Predictions of a model fitted to DFT for possibly hypothetical materials (not calculations).

With ML-r²SCAN, we obtain for the (001) face of BeGeP2Se2Zn2 in P-4m2, tetragonal (from the bulk band edges) an ionization energy of 4.81 eV.
With ML-r2SCAN+rVV10, we obtain for C8H4I6 in C2/c, monoclinic a hole effective mass m_p* of 2.12 m_0.
Calculations on NbTa6V in Pm-3n, cubic with ML-r2SCAN, quasi-harmonic to first order yield an α_V/3 at room temperature (r2SCAN) of 6.0 ppm/°C.
Calculations on Be8Cd2O12Si in P-1, triclinic with ML-r²SCAN yield a m_e* of 0.54 m_0.
With ML-r2SCAN+rVV10, we obtain for a-Sb23Se51Si26 (remark: a learned potential made the glass) a mass density of 4.06 g/cm3.
Calculations on Sr0.5Ca0.5HfO3/KTaO3 on GdInO3(001) with an ML model of a dielectric-dependent hybrid + spin-orbit coupling (remark: this method failed a lab check) yield a CBO (KTaO3 relative to Sr0.5Ca0.5HfO3) of -2.45 eV.
Calculations on Cd2CoGaO5 in Cmc2_1, orthorhombic with ML-r2SCAN+U yield a m_e* of 0.39 m_0.
With ML-r²SCAN, we obtain for the (103) surface of Zr5Pd3 in P4/mmm an E_surf of 1.70 J m-2.
With ML-r²SCAN, we obtain for the (001) surface of Ni2Be17 in Cm a work function φ of 4.84 eV.
Calculations on La9Sb5Te5 in Cm, monoclinic with ML-r2SCAN+rVV10 yield a shear modulus G of 29.9 GPa.
Calculations on CuFeO4Y in P2/m, monoclinic with ML-r2SCAN+U yield a ΔE_f of -2.22 eV per atom.
Calculations on the (11-23) face of Mg2N4Nb5Sc2 in R3m, rhombohedral with an ML model of the study of adsorption in HSE06 (starting from r2SCAN's structures) yield a hybrid-DFT (HSE06) adsorption energy for *H of -1.29 eV.
With ML-r²SCAN, we obtain for Ge4MoTi in C2/m, monoclinic an ω_p of 4.65 eV.
With ML-r²SCAN, we obtain for a film of largely disordered Y on amorphous HfSiO4, with 2 interfacial O atoms per nm² (remark: a learned potential made the glass) an unrelaxed W_sep of 3.66 J m-2.
With ML-HSE06, we obtain for Ir8Rh2Zn in P-1, triclinic a predicted energy band gap of 0.00 eV.
Calculations on the Rh2Ge/ZnTe(110) contact with ML-r²SCAN yield an interface energy of 1.00 J m-2.